{"formula": "Na4AgCl6", "sg": "Cc", "xc": "ML-r2SCAN+rVV10", "bulk modulus [GPa]": 23}
{"formula": "V5C2", "sg": "C2/m", "xc": "ML-r2SCAN", "bulk modulus [GPa]": 242}